Machine-learning estimates, not calculations

compound	theory	remark	interface separation energy [J/m^2]
RbCaF₃(100) (Pm3̄m)/BeO(112̄0) (P6₃mc) interface	estimated r2SCAN+rVV10	-	1.15
Fm-3m Ir2P(100) on I4/mmm Rb2HgO2(001)	estimated r2SCAN+rVV10	this method failed a lab check: work of separation	1.42
LaCu₂(0001) (P6/mmm)/RuO₂(110) (P4₂/mnm) interface	estimated r2SCAN+rVV10	-	3.92
ScPd₃(110) (Pm3̄m)/La₂Zr₂O₇(110) (Fd3̄m) interface	estimated r2SCAN+rVV10	this method failed a lab check: work of separation	1.42
Ca₂Nb₂O₇(110) (Fd3̄m)/Sr₂PdO₃(001) (Immm) interface	estimated r2SCAN+rVV10	-	0.99
Zr₅Si₃(101̄1) (P6₃/mcm)/Au(110) (Fm3̄m) interface	estimated r2SCAN+rVV10	-	3.59
Pt₂Si(112) (I4/mmm)/LuS(100) (Fm3̄m) interface	estimated r2SCAN+rVV10	-	2.73
YF₃(010) (Pnma)/NdAlO₃(101̄4) (R3̄c) interface	estimated r2SCAN+rVV10	-	1.28
ScS(100) (Fm3̄m)/PdTe(0001) (P6₃/mmc) interface	estimated r2SCAN+rVV10	-	1.67
NiSb(101̄1) (P6₃/mmc)/Ba₃In₂O₆(001) (I4/mmm) interface	estimated r2SCAN+rVV10	this method failed a lab check: work of separation	1.14
CaCl₂(010) (Pnnm)/Cu₂CdGeSe₄(001) (I4̄2m) interface	estimated r2SCAN+rVV10	-	0.27
I4/mmm TiGa3(001) on Im-3m Nb(110)	estimated r2SCAN+rVV10	-	4.08
TbZn(100) (Pm3̄m)/BaCu₂S₂(101) (Pnma) interface	estimated r2SCAN+rVV10	this method failed a lab check: work of separation	2.47
HfW₂(111) (Fd3̄m)/AcH₂(111) (Fm3̄m) interface	estimated r2SCAN+rVV10	-	2.48
SrMg(111) (Pm3̄m)/Ba₃As₂O₈(0001) (R3̄m) interface	estimated r2SCAN+rVV10	this method failed a lab check: work of separation	1.03
RuO₂(100) (P4₂/mnm)/MnO₂(110) (P4₂/mnm) interface	estimated r2SCAN+rVV10	this method failed a lab check: work of separation	1.5
NbGe₂(0001) (P6₂22)/MgBr₂(0001) (P3̄m1) interface	estimated r2SCAN+rVV10	this method failed a lab check: work of separation	0.39
Fm-3m Pd(111) on Fm-3m K2PtCl6(100)	estimated r2SCAN+rVV10	this method failed a lab check: work of separation	0.42
Ccce AuSn4(010) on R-3m LiRhO2(10-14)	estimated r2SCAN+rVV10	this method failed a lab check: work of separation	1.39
Co₂FeAl(110) (Fm3̄m)/CrSBr(001) (Pmmn) interface	estimated r2SCAN+rVV10	this method failed a lab check: work of separation	0.29
P-3m1 HfTe2(0001) on P63/m Nb3Se4(10-10)	estimated r2SCAN+rVV10	-	0.8
ZrAl₃(001) (I4/mmm)/SnO(001) (P4/nmm) interface	estimated r2SCAN+rVV10	this method failed a lab check: work of separation	1.31
TiN(100) (Fm3̄m)/LaAlO₃(112̄0) (R3̄c) interface	estimated r2SCAN+rVV10	this method failed a lab check: work of separation	1.42
P63/mmc GaS(0001) on P63/mmc K3Sb(10-10)	estimated r2SCAN+rVV10	-	0.29